crystal  space group  method  remark  result
bilayer AgC2S2O6F6  -  ML-r2SCAN+rVV10  this method failed a lab check  interfacial work of separation 0.157 J m⁻²
Ga3Hf–a-ZrO2 interface  -  ML-r2SCAN  a learned potential made the glass; this method failed a lab check  effective work function of the metal on the dielectric 3.92 eV
intermetallic ScMn6In6  #71  ML-r2SCAN  -  Drude plasma energy ħΩ_p 2.33 eV
beryllium iridium carbide (Be3Ir10C2)  #139  ML-PBEsol  -  predicted Eg 0.00 eV